Surrogate-model predictions

1. Pm-3m CoGa (110)/Fm-3m ThO2 (111): surrogate r2SCAN+rVV10 (remark: this method failed a lab check: work of separation) work of separation (WoS) 0.81 J/m²
2. Fm-3m TmN (100)/P42/mnm ZnSb2O6 (100): surrogate r2SCAN+rVV10 work of separation (WoS) 1.39 J/m²
3. P63/mmc Ho (0001)/P4/nmm LaOF (101): surrogate r2SCAN+rVV10 (remark: this method failed a lab check: work of separation) work of separation (WoS) 1.24 J/m²
4. Cd (0001) on top of V2O5 (001): surrogate r2SCAN+rVV10 (remark: this method failed a lab check: a work of adhesion's change between two substrates) interfacial cleavage energy 0.63 J/m²
5. Fm-3m Cu (111)/P2/c ZnWO4 (110): surrogate r2SCAN+rVV10 (remark: this method failed a lab check: work of separation) work of separation (WoS) 1.11 J/m²
6. Fm-3m YSe (100)/Pnma LaYO3 (100): surrogate r2SCAN+rVV10 (remark: this method failed a lab check: work of separation) work of separation (WoS) 1.24 J/m²
7. CoAl(110) on WSi2(110) (molybdenum disilicide structure): surrogate r2SCAN+rVV10 (remark: this method has passed no lab check, and failed one on pairs that react) interfacial cleavage energy 4.11 J/m²
8. P63/mmc PdTe(0001) on Pm-3m SrMg(100): surrogate r2SCAN+rVV10 work of separation (WoS) 2.65 J/m²
9. Im-3m Ta (111)/Pm-3n Cr3Si (111): surrogate r2SCAN+rVV10 work of separation (WoS) 5.29 J/m²
10. Cu (111) on top of CaSnO3 (001): surrogate r2SCAN+rVV10 (remark: this method failed a lab check: a work of adhesion's change between two substrates) interfacial cleavage energy 1.45 J/m²
11. Pca21 HfO2 (110)/R-3m LiCoO2 (0001): surrogate r2SCAN+rVV10 work of separation (WoS) 1.97 J/m²
12. F-43m NiMnSb (110)/P63/mmc InGaO3 (0001): surrogate r2SCAN+rVV10 (remark: this method failed a lab check: work of separation) work of separation (WoS) 1.84 J/m²
13. P42/mnm MoO2 (100)/Fm-3m Rb2O (111): surrogate r2SCAN+rVV10 (remark: this method failed a lab check: work of separation) work of separation (WoS) 0.72 J/m²
14. Bi (0001) on top of Li2SiO3 (100): surrogate r2SCAN+rVV10 (remark: this method failed a lab check: a work of adhesion's change between two substrates) interfacial cleavage energy 0.21 J/m²
15. Fm-3m YSe (100)/Fm-3m HgF2 (110): surrogate r2SCAN+rVV10 (remark: this method failed a lab check: work of separation) work of separation (WoS) 4.77 J/m²
16. Pbam Ru5Si3 (010)/Immm Sr2PdO3 (001): surrogate r2SCAN+rVV10 (remark: this method failed a lab check: work of separation) work of separation (WoS) 1.82 J/m²
17. P21/c TlAsS2 (001)/P3121 Te (10-10): surrogate r2SCAN+rVV10 work of separation (WoS) 0.3 J/m²
18. I4/mcm CuAl2 (110)/Fm-3m Li2O (111): surrogate r2SCAN+rVV10 (remark: this method failed a lab check: work of separation) work of separation (WoS) 0.9 J/m²
19. Pm-3m Ni3Si (100)/P4132 Ta3Al2C (100): surrogate r2SCAN+rVV10 work of separation (WoS) 5.13 J/m²
20. P6/mmm YSi2 (10-11)/Fm-3m Cs2GeF6 (111): surrogate r2SCAN+rVV10 (remark: this method failed a lab check: work of separation) work of separation (WoS) 0.26 J/m²
21. Cmcm YGe (001)/P63/mmc AuSn (10-11): surrogate r2SCAN+rVV10 work of separation (WoS) 1.91 J/m²
22. P63/mmc Sr (10-11)/F-43m BeTe (110): surrogate r2SCAN+rVV10 (remark: this method failed a lab check: work of separation) work of separation (WoS) 0.85 J/m²
23. Pm-3m Ba3SnO (110)/Fd-3m LiGa (110): surrogate r2SCAN+rVV10 work of separation (WoS) 0.86 J/m²
24. P63mc MoN(10-10) on Fm-3m TbAs(100): surrogate r2SCAN+rVV10 work of separation (WoS) 2.17 J/m²